Al2Si4S11 (2L) was studied in ML-r2SCAN+rVV10 (remark: this method failed a lab check), where its separation energy per unit area equals 0.229 J/m^2.
Within ML-r2SCAN+rVV10, a (11-22)-oriented Cs3Rb10SnBiBr18 surface [P312, trigonal] is found to have a surface energy σ of 0.22 J/m^2.
The dilute limit of Ta doping in Sn [Fd-3m, cubic] was studied in ML-DFT-r2SCAN, where its solution enthalpy referenced to the pure solute element equals 3.11 eV.
Within ML-r2SCAN+rVV10, Ir(001) on LaGaO3(100) (orthorhombic perovskite structure) (remark: this method failed a lab check) is found to have an interface separation energy of 2.01 J/m^2.
Within ML-r2SCAN+U, the (100) surface of Sr2MnSnO6 [Fm-3m] is found to have a surface energy σ of 1.36 J/m^2.
CaFe8S16 [P-1, triclinic] was studied in ML-r2SCAN+U, where its valence-band hole effective mass equals 4.8 m_0.
Within ML-r2SCAN+rVV10, LiZr2NiIrPdSn2 [P4/mmm, tetragonal] is found to have an estimated energy band gap of 0.00 eV.
Within ML-r2SCAN+rVV10, amorphous Sn–Se (63 at.% Sn and 37 at.% Se) (remark: a learned potential made the glass) is found to have a density of 5.69 g/cc.
amorphous Al2Si2O7 on WS2 monolayer was studied in ML-r2SCAN with hybrid band edges (remark: a learned potential made the glass; this method failed a lab check), where its ΔE_c (Al2Si2O7 relative to WS2) equals 2.21 eV.
Within ML-DFT-HSE06, interstitial O in CaSO4 [P2/m] (remark: further charges may be stable) is found to have an E(−/0) - E_VBM of 3.30 eV.
Sb3AsS6 [Pmc21, orthorhombic] was studied in ML-r2SCAN+rVV10, where its modulus of elasticity in shear equals 16.3 GPa.
NbNi2Rh [P4/mmm, tetragonal] was studied in ML-DFT-r2SCAN, where its estimated energy band gap equals 0.00 eV.
Within ML-DFT-r2SCAN, a (101)-oriented Cs2Pa4Cu24P9 surface [I4/mmm, tetragonal] is found to have an electron work function of 3.71 eV.
Within ML-r2SCAN with HSE06 band edges, a Tl interstitial in TlNb13O33 [Pmmm, orthorhombic] (remark: further charges may be stable) is found to have an E(0/+) - E_VBM of 2.89 eV.
amorphous Te84Hf16 oxide was studied in ML-r2SCAN+rVV10 (remark: a learned potential made the glass), where its density equals 5.97 g/cc.
K(110) on Pt2Si(101) (ThH2 structure) was studied in ML-r2SCAN+rVV10 (remark: this method failed a lab check), where its interface separation energy equals 1.45 J/m^2.
Within an ML model of the study of adsorption in HSE06 (starting from r2SCAN's structures), a (001)-oriented NiTm2O4 surface [P21, monoclinic] is found to have a F adsorption energy (HSE06) of 0.00 eV.
Within ML-r2SCAN+rVV10, Y12Zr6U3Te4P9Se2 [Amm2] is found to have an E_f of -1.48 eV per atom.
an orthorhombic FeSe2(101)/rhombohedral RbLaSe2(10-14) junction was studied in ML-r2SCAN+rVV10 with HSE06 band edges, where its valence band offset (FeSe2 relative to RbLaSe2) equals 0.48 eV.
ZrPS4Cl [P-1] was studied in ML-r2SCAN+rVV10, where its valence-band hole effective mass equals 2.17 m_0.
a (10-10)-oriented BaSr2Sn3Hg3 surface [P-6, hexagonal] was studied in ML-r2SCAN+rVV10, where its electron work function equals 2.93 eV.
Within ML-r2SCAN, averaged at 300 K, over all directions, GaSiHSe [Pnma] is found to have an average effective mass of holes of 0.70 m_0.
Within ML-HSE06 on a learned potential's paths, diffusion of interstitial Ni in K2NiTiO4 [Pca21, orthorhombic] (ion charge: 2, path: the easiest) is found to have a migration energy of 0.82 eV.
Ta3NbV4O20 [P-1] was studied in ML-r2SCAN+rVV10, where its valence-band hole effective mass equals 5.3 m_0.
ordered Cs0.75Rb0.25AlSe [P-1, triclinic] was studied in ML-r2SCAN and r2SCAN+rVV10, where its electronic dielectric constant equals 5.26.
Within ML-DFT-r2SCAN, Au solute in Cu at 550 K is found to have a free energy change per solute atom on segregation from the bulk to grain boundaries of -0.33 eV.
a GaAs/Al0.0625Ga0.9375As0.8125P0.1875 heterostructure, strained to AlAs (001) was studied in ML-HSE06 with spin–orbit coupling (remark: this method failed a lab check), where its conduction band offset (Al0.0625Ga0.9375As0.8125P0.1875 relative to GaAs) equals 0.13 eV.
Ti4Mn2CoSn [Imm2] was studied in ML-DFT-r2SCAN, where its E_f equals -0.20 eV per atom.
Within ML-DFT-r2SCAN, a (10-11)-oriented Cs2NaAlF6 surface [R32, rhombohedral] is found to have a surface energy σ of 0.37 J/m^2.
a Bi(0001) coating on Ca-terminated CaTiO3(010) (orthorhombic perovskite structure) was studied in ML-r2SCAN+rVV10 with HSE06 band edges, where its Schottky barrier Φ_n equals 2.04 eV.
Within ML-DFT-r2SCAN, YCo2Al2 [I4/mmm, tetragonal] is found to have an intraband plasma frequency of 3.44 eV.
Ca2Rh2Cu [Immm, orthorhombic] was studied in ML-DFT-r2SCAN, where its intraband plasma frequency equals 4.19 eV.